{"formula": "Sr₅Sb₃F", "sg": "I4/m", "xc": "ML-r2SCAN+rVV10", "remark": "without LO-TO splitting", "highest phonon wavenumber at q = 0 (without LO–TO splitting) [cm^-1]": 247}
{"formula": "ordered AgAlSe₀.₅Te₁.₅", "sg": "C2", "xc": "ML-r2SCAN+rVV10", "remark": "without LO-TO splitting", "highest phonon wavenumber at q = 0 (without LO–TO splitting) [cm^-1]": 343}
{"formula": "Y₂Mn₃Te₃O₁₈", "sg": "P321", "xc": "ML-r2SCAN+rVV10", "remark": "without LO-TO splitting", "highest phonon wavenumber at q = 0 (without LO–TO splitting) [cm^-1]": 796}
{"formula": "ZnLaMgTaO6", "sg": "P21", "xc": "ML-r2SCANh", "remark": "without LO-TO splitting", "highest phonon wavenumber at q = 0 (without LO–TO splitting) [cm^-1]": 796}
{"formula": "HgTiCrTe6", "sg": "Pbcn", "xc": "ML-r2SCANh", "remark": "without LO-TO splitting", "highest phonon wavenumber at q = 0 (without LO–TO splitting) [cm^-1]": 252}
{"formula": "MoSb", "sg": "Pm-3m", "xc": "ML-DFT-r2SCAN", "remark": "without LO-TO splitting", "highest phonon wavenumber at q = 0 (without LO–TO splitting) [cm^-1]": 184}
{"formula": "Li₂TeO₄", "sg": "P4₁22", "xc": "ML-r2SCANh", "remark": "without LO-TO splitting", "highest phonon wavenumber at q = 0 (without LO–TO splitting) [cm^-1]": 805}
{"formula": "K₂SiBiI₆F₄", "sg": "Fm-3m", "xc": "ML-DFT-r2SCAN", "remark": "without LO-TO splitting", "highest phonon wavenumber at q = 0 (without LO–TO splitting) [cm^-1]": 580}
{"formula": "Na₂Au(OH)₄Cl", "sg": "P4/nmm", "xc": "ML-DFT-r2SCAN", "remark": "without LO-TO splitting", "highest phonon wavenumber at q = 0 (without LO–TO splitting) [cm^-1]": 3772}
{"formula": "K₂W₂O₇", "sg": "C2", "xc": "ML-r2SCANh", "remark": "without LO-TO splitting", "highest phonon wavenumber at q = 0 (without LO–TO splitting) [cm^-1]": 971}
{"formula": "Co₂ZrAu", "sg": "Fm-3m", "xc": "ML-DFT-r2SCAN", "remark": "without LO-TO splitting", "highest phonon wavenumber at q = 0 (without LO–TO splitting) [cm^-1]": 221}
{"formula": "YBi3S6", "sg": "P21/m", "xc": "ML-r2SCAN+rVV10", "remark": "without LO-TO splitting", "highest phonon wavenumber at q = 0 (without LO–TO splitting) [cm^-1]": 310}